| Compound | Symmetry | Theory | Remark | Result |
|---|---|---|---|---|
| Y3Au/a-ZrO2, with 2 O/nm² at the interface | - | ML-r2SCAN meta-GGA | a learned potential made the glass | unrelaxed work of separation 4.63 J/m2 |
| LaN7Rb3Re | Cc, No. 9 | ML-r2SCAN meta-GGA | - | bulk modulus 34.7 GPa |
| AuRh2Sc2 | P4/mbm, No. 127 | ML-r2SCAN meta-GGA | - | intraband plasma frequency 3.81 eV |
| interface of Ge0.25Si0.75 with Ge0.3125Si0.6875 on Si0.5Ge0.5(001) | - | ML-HSE06 with spin–orbit coupling | this method failed a lab check | band offset CBM(Si0.6875Ge0.3125) − CBM(Si0.75Ge0.25) 0.06 eV |
| Cr(110) on SnO2(101) (rutile structure) | - | ML-r2SCAN+rVV10 | this method failed a lab check | ideal work of separation (W_sep) 3.72 J/m2 |
| Cr3O12V2 | Cm, No. 8 | ML-r2SCAN+U | - | predicted energy band gap 0.56 eV |
| B6Ba6LaO18Y | R-3, No. 148 | ML-HSE06 hybrid DFT | - | predicted energy band gap 6.31 eV |
| I-43d Sc4C3(110) on Fm-3m K2O(111) | - | ML-r2SCAN+rVV10 with HSE06 band edges | - | band offset VBM(Sc4C3) − VBM(K2O) 2.75 eV |